# Machine-learning estimates for real and hypothetical materials (not calculations)

BeCl2 (space group No. 72), Al at the Be position (AlBe) / ML-r2SCAN+rVV10 with HSE06 band edges (remark: further charges may be stable) / (0/1-) thermodynamic transition level above the valence band edge 5.6 eV
crystalline Sb3Be/a-HfSiO4 stack / ML-r2SCAN meta-GGA (remark: a learned potential made the glass; this method failed a lab check) / metal gate effective work function 4.3 eV
YF3(010) on an InGaSb2(100) [zincblende (110)] substrate / ML-r2SCAN+rVV10 (remark: this method failed a lab check) / work of separation 0.3 J m-2
BO3 (space group No. 41), (0 1 0) face, from the bulk band edges / ML-r2SCAN meta-GGA / IP 7.9 eV
beta-AgAlO2, La at the Al position (LaAl) / ML-HSE06 hybrid DFT (remark: further charges may be stable) / (0/1-) thermodynamic transition level above the valence band edge 2.8 eV
SrCaAgAu (space group No. 216) / ML-DFT (PBEsol) / K_0 45 GPa
Ti3SbTe (space group No. 129) / ML-r2SCAN meta-GGA / G-modulus 26 GPa
SrZrO3 (space group No. 140), Sr vacancy (VSr), at the allowed chemical potentials that minimize its formation energy / ML-r2SCAN with HSE06 band edges (remark: further charges may be stable) / energy of defect formation with the Fermi level at the gap centre 0.2 eV
glassy silicon aluminum germanium oxide (Si0.74Al0.14Ge0.12O1.93) / ML-r2SCAN meta-GGA (remark: a learned potential made the glass) / dielectric constant κ (static) 4.3
melt-quenched amorphous Ga-Ge-In (13 at.% Ge and 8 at.% In, balance Ga) / ML-r2SCAN with HSE06's shift (remark: a learned potential made the glass; this method failed a lab check) / predicted Tauc-plot optical bandgap 0.9 eV
Ag2ScInS4 (space group No. 1), Ag vacancy (VAg) / ML-r2SCAN with HSE06 band edges (remark: further charges may be stable) / (0/1-) thermodynamic transition level above the valence band edge 0.2 eV
Sr3S2H2 (space group No. 166) / ML-r2SCAN+rVV10 / K_0 46 GPa
LiInSiF6 (space group No. 149) / ML-r2SCAN meta-GGA / electron band mass 0.9 m_0
monolayer PbI2 on Co(10-10) / ML-r2SCAN+rVV10 with HSE06 band edges (remark: this method failed a lab check) / n-type Schottky barrier height -0.1 eV
Al2O3/Y2O3-doped SiO2 glass (13.4 mol% Al2O3 and 8.5 mol% Y2O3) / ML-r2SCAN+rVV10 (remark: a learned potential made the glass) / density 2.8 g cm⁻³
Nb5Sb4 on ZnO(10-10) / ML-r2SCAN meta-GGA / interface energy E_int 0.5 J m-2
Ag(001)/lithium niobate-structured LiNbO3(11−20) / ML-r2SCAN+rVV10 with HSE06 band edges / n-type Schottky barrier height 0.7 eV
Ru (space group No. 225), dilute solid solution of molybdenum / ML-r2SCAN meta-GGA / solution energy E_sol (elemental solute reference) -0.4 eV
ZrAs2Te6 (space group No. 84), N at the Te position (NTe) / ML-r2SCAN with HSE06 band edges (remark: further charges may be stable) / (0/1-) thermodynamic transition level above the valence band edge 0.1 eV
Rb3LiCd2F9 (space group P-3m1) / ML-HSE06 hybrid DFT / predicted electronic band gap 0.0 eV
Sr2CuSb2 (space group No. 139) / ML-r2SCAN+rVV10 / predicted electronic band gap 0.0 eV
Mo3Pd/a-HfSiO4 stack / ML-r2SCAN meta-GGA (remark: a learned potential made the glass; this method failed a lab check) / metal gate effective work function 4.3 eV
Mg3Nb on amorphous HfO2 with 4.5 O/nm² between them / ML-r2SCAN meta-GGA (remark: a learned potential made the glass; this method failed a lab check) / metal gate effective work function 3.4 eV
UTe7O24 (space group No. 148) / ML-HSE06 hybrid DFT / optical permittivity ε_opt 4.3
glassy tin silicon tungsten zinc oxide (Sn0.32Si0.24W0.22Zn0.22O2) / ML-r2SCAN meta-GGA (remark: a learned potential made the glass) / dielectric constant κ (static) 10
Y4PtIn (space group No. 216) / ML-r2SCAN meta-GGA / predicted electronic band gap 0.0 eV
N4Se4IF3 (space group No. 160), (0001) face / ML-r2SCAN+rVV10 / γ_surf 0.2 J m-2
Ga4AlSb5 (space group No. 160), Mg at the Ga position (MgGa) / ML-r2SCAN+rVV10 with HSE06 band edges (remark: further charges may be stable) / (0/1-) thermodynamic transition level above the valence band edge 0.0 eV
LaAl0.75Sc0.25O3/PbHf0.25Ti0.75O3 on NdScO3(001) / an ML model of a dielectric-dependent hybrid + spin-orbit coupling (remark: this method failed a lab check) / valence band offset of LaAl0.75Sc0.25O3 with respect to PbHf0.25Ti0.75O3 -1.0 eV
AlSc3Si (space group No. 107) / ML-r2SCAN meta-GGA / G-modulus 45 GPa
YNi3/BeTe(110) Schottky junction / ML-r2SCAN meta-GGA / interface energy E_int -0.2 J m-2
CaAgSb (space group F-43m) / ML-r2SCAN+rVV10 / E_form -0.8 eV/atom